This document contains no calculations or measurements, only machine-learned estimates of what each named method would give. Some random noise has been added.

The estimated r2SCAN result for the segregation energy (energy change on moving the dopant from inside the semiconductor to its most stable interface site) of one O atom in an interstitial position at the interface of SiGe(110) with an overlayer of Fe3Si (remark: an idealized interface) is about -1.6 eV.
For the pair binding strength (energy by which the neutral pair lies below its separate neutral constituents) of Si with vanadium substituting for Si sitting right next to an interstitial Cl atom, estimated HSE06 yields 2.33 eV.
The predicted relaxed separation work for a film of Rh(001) on HfO2(-111) (baddeleyite structure) with O impurities at 5.7e14 cm⁻² at the interface (remark: not checked against measurements), using estimated r2SCAN, is 1.0 J/m2.
Our estimated r2SCAN estimate of the dopant segregation energy for a single W interstitial at the buried interface of Hf5Ge3 (Mn5Si3 type)-covered Si(001) (remark: an idealized interface) is -2.4 eV.
The entry for the first-neighbour pair formed by the Co-on-Si substitution and a single Li interstitial in silicon records the estimated HSE06 pairing energy (isolated neutral defects minus neutral pair, positive if bound) as 1.4 eV.
Estimated r2SCAN+rVV10 relaxed separation energy per unit area for In(101) on Al-ended LiAlO2(101) (γ-LiAlO2 structure) with 10.8 atoms of S per square nanometre where the two meet (remark: this method failed a lab check: a work of adhesion's change between two substrates): 1.1 J/m².
System: a single Be atom replacing Ge with Cl at a site normally held by Ge as its nearest neighbour in Ge (Fd-3m); functional: estimated HSE06; pair binding energy (energy of the isolated neutral defects minus that of the neutral pair): 2.0 eV.
With the estimated HSE06 functional, the defect-pair binding energy for a pair of adjacent defects in θ-Al2O3 comprising a vacancy on the Al sublattice and the B-on-Al substitution (remark: all defects neutral) works out to 1.31 eV.
In this work, the binding energy (energy released when two neutral defects form a neutral pair) for Au substituting for Si in the first coordination shell of substitutional Li in Si (Fd-3m) at the estimated HSE06 level is 1.6 eV.
In estimated r2SCAN+rVV10, the work of adhesion (energy per area to part the interface into relaxed surfaces, leaving the impurity where the energy is lower) associated with the Ta(110)-on-rock salt-type BaO(110) interface carrying 10.5 atoms/nm² of H (remark: this method failed a lab check: a work of adhesion's change between two substrates) is 1.14 J/m2.
